Approximate values from a learned model for materials that may not exist (not calculations)

| formula | symmetry | system | theory | remark | result |
|---|---|---|---|---|---|
| Sb7Te | R3m | (0001) surface | ML-RPBE | - | DFT-RPBE adsorption energy E_ads of H 0.4 eV |
| amorphous Zn0.66Hf0.34OxNy (N/(N+O) = 0.5) | - | - | ML-DFT (r2SCAN) | a learned potential made the glass | zero-frequency dielectric constant 18 |